A fitted model's guesses for materials that may not exist (not calculations).

Within an ML model of the study of adsorption in HSE06 (starting from r2SCAN's structures), a (10-14)-oriented surface of RbK2Ga3O6 (rubidium potassium gallium oxide) (P-3m1) is found to have a CO adsorption energy (HSE06) of -0.7 eV.
A (10-2)-oriented surface of SrFeF5 (strontium iron fluoride) (P21/c) was studied in ML-RPBE, where its H adsorption energy (RPBE) equals 0.1 eV.
A (11-20)-oriented surface of YSc2P3 (yttrium scandium phosphide) (R3m) was studied in ML-RPBE, where its H adsorption energy (RPBE) equals 0.0 eV.
Within an ML model of the study of adsorption in HSE06+D4 (starting from r2SCAN's structures), the Pd8AsTe7(10-10) surface (P-6m2) is found to have a H adsorption energy (HSE06+D4) of -0.2 eV.